## LiAu3Cr3(10-10) slab (R-3, #148)
ML-r²SCAN results
work function: 4.14 eV

## Ti3Sn (Pmmn, #59), neutral titanium-site vacancy, Ti-rich growth conditions
ML-r²SCAN results
formation energy: 1.55 eV

## MgBe3Se3S (P-1, #2)
ML-r2SCAN+rVV10 results
bulk modulus: 73 GPa

## amorphous Zr42Sn32Ga15As11 oxide
ML-r2SCAN+rVV10 results
remark: a learned potential made the glass
Young's modulus: 120 GPa